# Machine-learning estimates (not first-principles results)

ML-r²SCAN, quasi-harmonic to first order predicts that hexagonal V5B6 in P63mc, #186 has a mean linear thermal expansion at 300 K by r2SCAN of 5 10⁻⁶/K. ML-r2SCAN meta-GGA gives tetragonal Ca2RuO6 in P42/mnm, #136 a hole mass of 3.0 m_e. ML-r2SCAN meta-GGA predicts that InP(001) with a ScRu overlayer has an interface energy of -0.9 J/m². ML-r²SCAN and HSE06 predicts that Mn2Zn3Ni15F30 in C2/m has a static permittivity of 6.1. ML-r²SCAN+rVV10 with HSE06 band edges predicts that nitrogen at the sulfur position (NS) in orthorhombic CsSmSiS4 in P212121, #19 (remark: further charges may be stable; 4f levels left out) has a transition level above valence band (0/-1) of 1.2 eV. ML-r2SCAN meta-GGA predicts that VMnFeGa in F-43m has a predicted band gap of 0.0 eV. ML-r2SCAN meta-GGA predicts that Ta0.69La0.21Nb0.1O2.29 glass (remark: a learned potential made the glass) has a static dielectric constant of 20. ML-HSE06 + SOC predicts that an In0.3125Al0.6875As0.875Sb0.125/In0.75Ga0.25As0.8125P0.1875 heterostructure, coherently strained to (001)-oriented InP (remark: this method failed a lab check) has an electron barrier from the first layer into the second of -0.8 eV. ML-r2SCAN meta-GGA gives triclinic ScZr3Sn in P-1, #2 a plasma frequency of 1.9 eV. ML-r2SCAN meta-GGA predicts that BaCaGe in Pnma has an electronic permittivity of 14. ML-HSE06 hybrid DFT predicts that cubic AcLa4LuN6(210) in Fm-3m, #225 (from the bulk band edges) has an ionization potential of 2.8 eV. ML-r²SCAN+rVV10 with HSE06 band edges predicts that 1L-MoS2/In(101) (remark: this method failed a lab check) has an electron barrier of 0.2 eV. ML-r2SCAN meta-GGA gives tetragonal BaLaZn2 in P4/mmm, #123 a plasma frequency of 3.9 eV. ML-r2SCAN meta-GGA gives monoclinic SnGeSSe in Cm, #8 a shear modulus of 17 GPa. ML-r²SCAN+rVV10 predicts that the orthorhombic Ge2ON2(110)/cubic BaSnO3(100) interface, coincidence cell 2 (remark: this method failed a lab check) has a work of separation of 2.0 J/m². ML-r²SCAN with HSE06's shift gives amorphous In84W11Ga5 oxide (remark: a learned potential made the glass; this method failed a lab check) a predicted Tauc gap of 2.8 eV.